A fitted model's guesses for known or invented materials (not calculations)

We ran ML-r²SCAN on the Zr3Pb/amorphous HfO2 interface (remark: a learned potential made the glass; this method failed a lab check) and found that its effective gate work function φ_m,eff is 3.53 eV.
We ran ML-r²SCAN on tetragonal Mn2Ti3SnO12 (110) (P-42_1m) and found that its VBM depth below vacuum is 7.31 eV.
When orthorhombic V3B4(110) on a tetragonal InGaAs2(100) [zincblende (110)] substrate is calculated with ML-r2SCAN+rVV10 (remark: this method failed a lab check), the ideal work of separation is 1.91 J/m2.
We ran ML-r2SCAN+rVV10 with HSE06 band edges on N on O's site in Sn2O3 (R-3) (in the growth that favours it most) (remark: further charges may be stable) and found that its formation energy with the Fermi level at midgap is 1.45 eV.
When Zn3Rh2Ag (Pnma) is calculated with ML-r²SCAN, the ω_p is 4.28 eV.
When the hexagonal Pd2Si(10-10)/cubic MgRh2O4(100) contact is calculated with ML-r2SCAN+rVV10 with HSE06 band edges (remark: this method failed a lab check), the n-type Schottky barrier is 1.77 eV.
When monoclinic MgMnF5 (100) (C2/c) (from the bulk band edges) is calculated with ML-r2SCAN+U, the VBM depth below vacuum is 8.01 eV.
When cubic Ta(110) on a rhombohedral Sr3P2O8(0001) substrate is calculated with ML-r2SCAN+rVV10 (remark: this method failed a lab check), the ideal work of separation is 0.68 J/m2.
We ran ML-r2SCAN+D3 on amorphous Ge21Ga7S72 (remark: a learned potential made the glass) and found that its formation energy is -0.25 eV atom⁻¹.
When rhombohedral CaZrO3 (R-3) is calculated with ML-HSE06, the estimated bandgap is 6.41 eV.
We ran ML-r2SCAN+rVV10 on hexagonal CsLuS2 (10-11) (P6_3/mmc) and found that its surface energy σ is 0.65 J/m2.
We ran an ML model of the study of a defect (r2SCAN, against HSE06's band edges, with one trapped carrier's self-interaction removed) on Pt_Mg in tetragonal Mg3BN3 (P4/mmm) (remark: further charges may be stable) and found that its defect formation energy at mid-gap under the most favorable growth conditions is 2.59 eV.
We ran ML-HSE06 on monoclinic RbKCdBr4 (P2_1/m) and found that its estimated bandgap is 4.36 eV.
When monoclinic Ag3O2(CO3)2 (C2/c) is calculated with ML-r²SCAN, the effective mass of electrons is 2.9 m_0.
When the (10-10) surface of CrNbAlC (P-3m1) is calculated with ML-r²SCAN, the work function Φ is 4.13 eV.
We ran ML-r2SCAN on a learned potential's paths on migration of the Fe interstitial in orthorhombic Al12FeCo10Cu (Cmmm) (path: the easiest) and found that its migration barrier is 0.76 eV.